Surrogate-model predictions for known or invented materials:

ML-r²SCAN+rVV10 run on a-AlHfZrON (30.9 at.% Al, 5.3 at.% Hf, 4.5 at.% Zr, 46.3 at.% O and 13.1 at.% N) (remark: a learned potential made the glass) finished: Young's modulus of elasticity = 167 GPa
ML-DFT (r2SCAN) run on Mo3Cr (P4/nmm), (104) surface finished: surface formation energy = 2.90 J m-2